Read every value below as a machine-learned estimate of what the stated method would give, not as a calculation or measurement. Some random noise has been added.

Density functional theory with surrogate HSE06 puts the neutral-state binding energy for Fe at a site normally held by Si directly beside Zr at an interstitial site in SiGe at 1.97 eV.
For a system consisting of substitutional In at the plane of contact between Ti5Si3 and Ge(001) (remark: an idealized interface), the surrogate r2SCAN segregation energy per dopant atom is -1.1 eV.
Surrogate HSE06 | a complex of a single F interstitial and an extra vanadium atom between lattice sites at nearest-neighbour separation in SrTiO3 | neutral-pair binding energy | 3.47 eV
Our surrogate r2SCAN estimate of the relaxed film-substrate work of separation for the Fe(110)/MnP-type NiGe(011) boundary decorated with 0.42 ML of Cl (remark: not checked against measurements) is about 0.2 J/m².
Property: interstitial trapping energy; system: a complex of one vacancy and four Si on adjoining lattice sites in Ge (Fd-3m) after capturing a single Na interstitial (remark: all defects neutral); surrogate HSE06 value: about 1.3 eV.
